# Learned estimates of DFT results for known or invented materials (not calculations)

## Sc6Al2NiSn10Pd12 (P-6m2)
ML-DFT-r2SCAN results
ε″ (interband, 1.25 eV): 25.7

## Mg₆InSb (P4/mmm)
ML-DFT-r2SCAN results
ε″ (interband, 1.25 eV): 35.9

## Y₃Ga₂Pd (P4/mmm)
ML-DFT-r2SCAN results
ε″ (interband, 1.25 eV): 34.0

## Ba₄Ca₈Ac₃P₃F₄ (I4/mmm)
ML-r2SCAN+rVV10 results
ε″ (interband, 1.25 eV): 10.5

## ordered Zr₄.₅Ti₄.₅C₈ (P2)
ML-DFT-r2SCAN results
ε″ (interband, 1.25 eV): 15.4

## CaSc₃Ru₂ (P4/mmm)
ML-DFT-r2SCAN results
ε″ (interband, 1.25 eV): 20.5

## Y₂Zr₃Si (Fmmm)
ML-DFT-r2SCAN results
ε″ (interband, 1.25 eV): 33.5

## La₂NiZn₃Ge₄ (P-4m2)
ML-DFT-r2SCAN results
ε″ (interband, 1.25 eV): 28.1

## MgTi₄Nb₃Al₄Cu (Cmcm)
ML-DFT-r2SCAN results
ε″ (interband, 1.25 eV): 37.2

## Ti7Mn14Al7Ru4Rh5 (R3m)
ML-DFT-r2SCAN results
ε″ (interband, 1.25 eV): 35.2

## CaYRhZn (Amm2)
ML-DFT-r2SCAN results
ε″ (interband, 1.25 eV): 26.2

## BaCa6Bi (Pmmm)
ML-DFT-r2SCAN results
ε″ (interband, 1.25 eV): 19.2

## MgAc4Se5 (I4/m)
ML-DFT-r2SCAN results
ε″ (interband, 1.25 eV): 6.2

## ScAs₄Zn₄ (I4/mmm)
ML-DFT-r2SCAN results
ε″ (interband, 1.25 eV): 10.5

## Sc₃S₄ (Cmmm)
ML-DFT-r2SCAN results
ε″ (interband, 1.25 eV): 0.477

## HfDy₆Ru (Amm2)
ML-DFT-r2SCAN results
ε″ (interband, 1.25 eV): 29.1

## Zr₆Pd₂Zn (I4/mmm)
ML-DFT-r2SCAN results
ε″ (interband, 1.25 eV): 35.7

## Mg₃In₂Ga₁₅Te₄Pd₆ (Pmm2)
ML-DFT-r2SCAN results
ε″ (interband, 1.25 eV): 34.2

## Ca₂Rh₅AgGa₂ (P4/mbm)
ML-DFT-r2SCAN results
ε″ (interband, 1.25 eV): 27.2

## Au₆Ge₂Bi (C2/m)
ML-DFT-r2SCAN results
ε″ (interband, 1.25 eV): 46.5

## CuBeSi2As4 (I-4)
ML-r2SCAN+rVV10 results
ε″ (interband, 1.25 eV): 5.06

## Cu₈OsZn₄ (Pmm2)
ML-DFT-r2SCAN results
ε″ (interband, 1.25 eV): 39.4

## DyFe₂Co₉ (P4/mbm)
ML-DFT-r2SCAN results
ε″ (interband, 1.25 eV): 36.3

## LaNiCoAl₅ (Imm2)
ML-DFT-r2SCAN results
ε″ (interband, 1.25 eV): 24.5

## Ba3Mg7Ag4 (C2/m)
ML-DFT-r2SCAN results
ε″ (interband, 1.25 eV): 26.4

## Gd₂RuPaAs₂O₂ (P-4m2)
ML-DFT-r2SCAN results
ε″ (interband, 1.25 eV): 5.50

## Mg₂CaInC (P4/mmm)
ML-DFT-r2SCAN results
ε″ (interband, 1.25 eV): 13.9

## Ca₂SiPd₄In₃ (P-4m2)
ML-DFT-r2SCAN results
ε″ (interband, 1.25 eV): 25.8

## La₆YIn₅ (Cmmm)
ML-DFT-r2SCAN results
ε″ (interband, 1.25 eV): 38.2

## Ba₃Sr₂Pd₂ (C2/m)
ML-DFT-r2SCAN results
ε″ (interband, 1.25 eV): 20.7

## LaZrNiGa₂ (Imm2)
ML-DFT-r2SCAN results
ε″ (interband, 1.25 eV): 29.1

## ScHfPd₄ (F-43m)
ML-DFT-r2SCAN results
ε″ (interband, 1.25 eV): 31.6